B/Ba-doped SiO2 glass (5 cation % B and 2 cation % Ba) / ML-r2SCAN+rVV10 (remark: a learned potential made the glass) / density: 2.27 g/cm³
tantalum-phosphorus glass (72 at.% Ta and 28 at.% P) / ML-DFT-r2SCAN (remark: a learned potential made the glass) / density: 13.93 g/cm³
germanium-tellurium-selenium glass (41 at.% Ge, 7 at.% Te and 52 at.% Se) / ML-r2SCAN+rVV10 (remark: a learned potential made the glass) / density: 4.61 g/cm³
Ti-Bi-Al-O glass (cation ratio Ti:Bi:Al = 68:30:2) / ML-r2SCAN+rVV10 (remark: a learned potential made the glass) / density: 5.71 g/cm³
Si26.8Al12.1O39.7N21.4 glass / ML-r2SCAN+rVV10 (remark: a learned potential made the glass) / density: 2.78 g/cm³
tantalum-germanium-sulfur glass (17 at.% Ta, 46 at.% Ge and 37 at.% S) / ML-r2SCAN+rVV10 (remark: a learned potential made the glass) / density: 5.58 g/cm³
amorphous Al78Ba22 oxynitride with 43% N / ML-r2SCAN+rVV10 (remark: a learned potential made the glass) / density: 3.84 g/cm³
La-Ta-W-O glass (cation ratio La:Ta:W = 48:32:20) / ML-r2SCAN+rVV10 (remark: a learned potential made the glass) / density: 6.88 g/cm³
amorphous Si55Te25Al20 oxide / ML-r2SCAN+rVV10 (remark: a learned potential made the glass) / density: 3.24 g/cm³
Al-Si-Na-O glass (cation ratio Al:Si:Na = 43:41:16) / ML-r2SCAN+rVV10 (remark: a learned potential made the glass) / density: 2.52 g/cm³
amorphous Zr69Hf31 oxynitride with 12% N / ML-r2SCAN+rVV10 (remark: a learned potential made the glass) / density: 6.82 g/cm³
germanium-silicon-selenium-sulfur glass (14 at.% Ge, 9 at.% Si, 11 at.% Se and 66 at.% S) / ML-r2SCAN+rVV10 (remark: a learned potential made the glass) / density: 2.48 g/cm³